Properties predicted by machine learning (not simulated directly).

[ML-r2SCAN with HSE06 band edges] sulfate of potash magnesia (space group Pbcn, #60), O monovacancy (remark: further charges may be stable): transition level above valence band (+1/0) = 1.74 eV
[ML-r2SCAN] CrSb (space group Pnma), neutral Sb vacancy, Sb-rich: formation energy = 2.13 eV
[ML-r2SCAN with HSE06's shift] amorphous Si39Ge32Ti29 oxide (remark: a learned potential made the glass; this method failed a lab check): predicted Tauc gap = 4.81 eV
[ML-HSE06] amorphous Al49Y44Ti7 oxide (remark: a learned potential made the glass): predicted gap with tail states = 4.75 eV